Rough figures, taken from calculations and perturbed at random

formula, system, method, remark, result
monoclinic HfO₂, Ca-Mg pair (Ca_Hf–Mg_Hf), approximate HSE06 hybrid DFT, the host may rearrange around Ca_Hf–Mg_Hf(0); the host may rearrange around Ca_Hf(0), pairing energy (energy released on pairing) for Ca_Hf⁰ + Mg_Hf⁰ ⇌ (Ca_Hf–Mg_Hf)⁰ 1.14 eV
C-type Sc₂O₃, Al-Al pair (Al_Sc–Al_Sc), approximate HSE06 hybrid DFT, -, pairing energy (energy released on pairing) for Al_Sc⁻ + Al_Sc⁰ ⇌ (Al_Sc–Al_Sc)⁻ 0.03 eV
hexagonal GaN, Mn-F pair (Mn_Ga–Fᵢ), approximate HSE06 hybrid DFT, Mn_Ga–F_i can rearrange into a lower defect; F_i can rearrange into a lower defect, pairing energy (energy released on pairing) for neutral pair from neutral constituents 1.39 eV
diamond cubic Si, Se-Zn pair (Se_Si–Zn_Si), approximate HSE06 hybrid DFT, -, pairing energy (energy released on pairing) for neutral pair from neutral constituents 2.86 eV